Approximate values from a learned model for real and hypothetical materials (not simulated directly)

According to ML-r2SCAN+rVV10 with HSE06 band edges, the NaBr(100) (Fm-3m)/Al2O3(0001) (R-3c) heterojunction, lattice match 2 has a valence band offset (NaBr relative to Al2O3) of 0.67 eV.
According to ML-r2SCAN+rVV10 with HSE06 band edges, the CaO(100) (Fm-3m)/LaAlO3(11-20) (R-3c) heterojunction has a valence band offset (CaO relative to LaAlO3) of 1.31 eV.
According to ML-r2SCAN+rVV10 with HSE06 band edges, the GeS(001) (Pnma)/Ba3Nb2O8(01-12) (R-3m) heterojunction has a valence band offset (GeS relative to Ba3Nb2O8) of 2.93 eV.
According to ML-r2SCAN+rVV10 with HSE06 band edges, R-3m AgInO2(01-12) on P63mc CdS(10-10) has a valence band offset (AgInO2 relative to CdS) of 0.10 eV.
At the ML-r2SCAN+rVV10 with HSE06 band edges level, the LiZnP(110) (F-43m)/SrF2(111) (Fm-3m) heterojunction shows a valence band offset (LiZnP relative to SrF2) of 6.10 eV.
At the ML-r2SCAN+rVV10 with HSE06 band edges level, the MoS2(0001) (P6_3/mmc)/SiSe2(100) (Ibam) heterojunction shows a valence band offset (MoS2 relative to SiSe2) of 0.64 eV.
According to ML-r2SCAN+rVV10 with HSE06 band edges, the NiPS3(001) (C2/m)/MoSe2(0001) (P6_3/mmc) heterojunction has a valence band offset (NiPS3 relative to MoSe2) of -1.44 eV.
According to ML-r2SCAN+rVV10 with HSE06 band edges, the CdS(110) (F-43m)/SiSe2(100) (Ibam) heterojunction has a valence band offset (CdS relative to SiSe2) of 0.00 eV.